Machine-learning estimates, not calculations

| compound | method | remark | interfacial work of separation [J m⁻²] |
|---|---|---|---|
| Cmcm Hf3AlN(001) on Pbam Y4C5(010) | ML-predicted r2SCAN+rVV10 | - | 3.47 |
| orthorhombic BaAg<sub>2</sub>(112)/cubic ZnS(110) junction | ML-predicted r2SCAN+rVV10 | this method failed a lab check: work of separation | 0.83 |
| MAX-phase Ti<sub>2</sub>GaN(0001)/cubic HfW<sub>2</sub>(110) junction | ML-predicted r2SCAN+rVV10 | - | 4.5 |
| Fm-3m Th(100) on I41/a CaZnF4(001) | ML-predicted r2SCAN+rVV10 | this method failed a lab check: work of separation | 1.77 |
| CuPd(110)–MoB(112) (α-MoB structure) interface | ML-predicted r2SCAN+rVV10 | this method has passed no lab check, and failed one on pairs that react | 3.87 |
| P-Ti<sub>3</sub>AlC(100)/CrB-type TaB(111) junction | ML-predicted r2SCAN+rVV10 | - | 4.1 |
| MgCu2-type ZrW<sub>2</sub>(110)/cubic BaS(100) junction | ML-predicted r2SCAN+rVV10 | this method failed a lab check: work of separation | 1.68 |
| tetragonal PtS(101)/cubic OsSi(100) junction | ML-predicted r2SCAN+rVV10 | - | 2.3 |
| Co(0001) on Ta2C(01−11) (anti-CdI2 structure) | ML-predicted r2SCAN+rVV10 | this method has passed no lab check, and failed one on pairs that react | 4.11 |
| face-centered cubic Pd(111)/hexagonal SrPd<sub>5</sub>(0001) junction | ML-predicted r2SCAN+rVV10 | - | 3.38 |
| Fm-3m Co(110) on Pnnm CrB4(100) | ML-predicted r2SCAN+rVV10 | - | 4.89 |
| wurtzite-stannite Cu<sub>2</sub>CdSiS<sub>4</sub>(110)/tetragonal LuPO<sub>4</sub>(110) junction | ML-predicted r2SCAN+rVV10 | - | 0.56 |